Neural-network predictions for materials that may not exist (not simulated directly)

We ran ML-r2SCAN meta-GGA on amorphous Fe65Ni22Nb13 (remark: a learned potential made the glass) and found that its density (d) is 8.13 g cm⁻³. We ran ML-r²SCAN+rVV10 on amorphous Al0.54Hf0.27Y0.19O1.129N0.337 (remark: a learned potential made the glass) and found that its density (d) is 5.63 g cm⁻³. We ran ML-r²SCAN+rVV10 on amorphous Ge26As9Te65 (remark: a learned potential made the glass) and found that its density (d) is 5.36 g cm⁻³. When amorphous 76.8HfO2–10.5SiO2–5.3Ta2O5–7.4TiO2 (mol%) is calculated with ML-r²SCAN+rVV10 (remark: a learned potential made the glass), the density (d) is 8.22 g cm⁻³.